Surrogate-model predictions

1. cubic Ni(110) on a hexagonal GaN(11-20) substrate: estimated r2SCAN+rVV10 (remark: this method failed a lab check: work of separation) work of separation per unit area 2.37 J/m^2
2. hexagonal YSi2(11-20) on a W(110) (Im-3m) substrate: estimated r2SCAN+rVV10 work of separation per unit area 3.44 J/m^2
3. tetragonal PrOBr(001) on a tetragonal ZnSnP2(100) substrate: estimated r2SCAN+rVV10 work of separation per unit area 0.27 J/m^2
4. P6222 NbSi2(10-10) on P-6m2 GaSe(0001): estimated r2SCAN+rVV10 (remark: this method failed a lab check: work of separation) work of separation per unit area 0.74 J/m^2
5. cubic Pt(100) on a cubic LiH(100) substrate: estimated r2SCAN+rVV10 (remark: this method failed a lab check: work of separation) work of separation per unit area 3.24 J/m^2
6. AgMg(110) deposited on B-terminated rhenium diboride-type ReB2(0001): estimated r2SCAN+rVV10 (remark: this method has passed no lab check, and failed one on pairs that react) interface separation energy 1.8 J/m^2
7. cubic ZrC(100) on a tetragonal Fe2B(001) substrate: estimated r2SCAN+rVV10 work of separation per unit area 3.64 J/m^2
8. R-3 ScCl3(0001) on Fm-3m PbSe(110): estimated r2SCAN+rVV10 work of separation per unit area 0.22 J/m^2
9. hexagonal ZrNi3(10-11) on an orthorhombic SrN6(113) substrate: estimated r2SCAN+rVV10 (remark: this method failed a lab check: work of separation) work of separation per unit area 1.2 J/m^2
10. I4/mmm NbPd3(001) on F-43m InP(100): estimated r2SCAN+rVV10 (remark: this method failed a lab check: work of separation) work of separation per unit area 3.27 J/m^2
11. cubic Ir(111) on a monoclinic Pt3Si(11-1) substrate: estimated r2SCAN+rVV10 work of separation per unit area 4.38 J/m^2
12. hexagonal MoC(11-20) on a cubic Pt(100) substrate: estimated r2SCAN+rVV10 work of separation per unit area 5.3 J/m^2